Source of all values: a machine-learned model estimating the named method's output, not calculations or measurements. Some random noise has been added.

System: interstitial zirconium adjacent to an oxygen substitutional on tellurium in ZnTe (No. 216); functional: estimated HSE06; binding energy for neutral defects (positive if bound): 1.11 eV.
We report the estimated HSE06 binding energy (neutral pair from neutral constituents, > 0 is attractive) for B on Mg's site next to Sn on Mg's site in MgO (Fm-3m) as 0.60 eV.
Turning to P on O's site next to Sr on Zn's site in wurtzite ZnO (P63mc), the estimated HSE06 pairing energy (neutral defects, energy released on pairing) amounts to about -0.69 eV.
[estimated HSE06] The binding energy (positive if they attract) (between neutral defects) for a vacancy–platinum defect pair (V$_\text{O}$–Pt$_\text{i}$) in cubic Y$_{2}$O$_{3}$ (Ia$\bar{3}$) is about 4.49 eV.
Estimated HSE06 association energy (isolated defects minus complex) for neutral defects for an indium–zirconium defect pair (In<sub>Zn</sub>–Zr<sub>Zn</sub>) in zinc-blende ZnS: about 0.6 eV.
This section concerns the Mo-As pair (Mo(i)–As(Hf)) in monoclinic hafnia, whose binding energy (positive if they attract) (between neutral defects) in estimated HSE06 is 2.79 eV.
System: the strontium-scandium pair (Sr_Ge–Sc_Ge) in α-quartz GeO₂; functional: estimated HSE06; binding energy (positive if they attract) (between neutral defects): 1.32 eV.
The estimated HSE06 value of the binding energy for neutral pair from neutral constituents (positive = bound) for S replacing C complexed with Zn at an interstitial site in 4H-SiC is 0.4 eV.
The table lists the estimated HSE06 E_b (neutral pair from neutral constituents, isolated defects minus complex) for a Te–H defect pair (Te_O–H_i) in α-SnO as about -0.01 eV.
If estimated HSE06 is used for a bromine–strontium defect pair (Br$_{Te}$–Sr$_{Cd}$) in zinc-blende cadmium(II) telluride (#216), the resulting binding energy (positive if they attract) (between neutral defects) is 1.0 eV.
Next is P on O's site next to interstitial Cr in rutile SnO2 (P42/mnm), where estimated HSE06 puts the binding energy (positive if they attract) (between neutral defects) at 2.8 eV.
The short answer is that the estimated HSE06 pairing energy (neutral defects, > 0 is attractive) for a vacancy on the O sublattice neighboring a Mn interstitial in monoclinic ZrO2 is 1.35 eV.
If estimated HSE06 is used for the complex formed by substitutional P on the Sb site and an interstitial Ti atom in gallium(III) antimonide, the resulting pair binding energy (energy released on pairing) for neutral defects is about 0.7 eV.
Estimated HSE06 | the vacancy–tantalum complex (V(Sc)–Ta(Sc)) in cubic scandia | complex binding energy for neutral pair from neutral constituents (isolated defects minus complex) | 5.42 eV
At the estimated HSE06 level, the complex binding energy for neutral defects (> 0 is attractive) for the (Cl_i–Sb_Si) defect complex in hafnon (HfSiO4) is about 5.9 eV.
For the binding energy (positive if they attract) (between neutral defects) for platinum substituting for gallium next to an oxygen interstitial defect in GaAs, the estimated HSE06 value is 0.5 eV.
For a system consisting of Co occupying one Mo site and an empty Se lattice site side by side in single-layer MoSe<sub>2</sub>, the estimated HSE06 defect-pair binding energy (all species neutral, positive for attraction) is 2.33 eV.
Within estimated HSE06, the binding energy (positive if they attract) (between neutral defects) for Te on N's site next to interstitial W in wurtzite GaN (P63mc) comes to about 0.5 eV.
